# Machine-learning estimates for materials that may not exist

| Formula | Symmetry | System | Functional | Result |
|---|---|---|---|---|
| HfO8P2 | P-4n2 | - | ML-r²SCAN | electronic permittivity 2.83 |
| Ca2Zn5As | Cmcm | (010) surface | ML-r²SCAN | surface energy 0.85 J/m² |
| TlO | Fm-3m | (111) surface | ML-GGA-PBEsol | work function 4.21 eV |
| N3NbSc2 | C2/m | neutral Sc vacancy (VSc), Sc-rich limit | ML-r²SCAN | formation energy 3.84 eV |